Approximate values: calculated results with some random noise added.

Checked the approximate HSE06 + spin-orbit coupling valence-band offset (first layer minus the second layer) for InAs/GaSb on GaAs0.1875Sb0.8125(001) and got about -0.43 eV.
Here the valence-band offset (first layer minus the second layer) for the AlAs1−xPx (x = 0.1875)/In0.0625Al0.9375As0.5P0.5 interface on a (001) GaAs substrate is given by approximate HSE06 + spin-orbit coupling as 0.26 eV.
Evaluating the valence-band offset (first layer minus the second layer) for the InxAl1−xP (x = 0.5625)/GaAs interface on a (001) GaAs substrate with approximate HSE06 + spin-orbit coupling gives about -0.9 eV.
Note that the approximate HSE06 + spin-orbit coupling valence-band offset (first layer minus the second layer) for the GaN/InxAl1−xN (x = 0.1875) interface on a (0001) Al0.9375Ga0.0625N substrate (remark: this method failed a lab check: barrier for holes) is 0.12 eV.
In the case of the InxAl1−xAs (x = 0.5625)/In0.0625Al0.9375As0.5625Sb0.4375 interface on a (001) InP substrate, the valence-band offset (first layer minus the second layer) from approximate HSE06 + spin-orbit coupling is about -0.1 eV.
Based on approximate dielectric-dependent hybrid + spin-orbit coupling, the valence-band offset (first layer minus the second layer) for the PbTiO3/YGaxIn1−xO3 (x = 0.5) interface on a (001) SrTiO3 substrate is estimated at 1.20 eV.
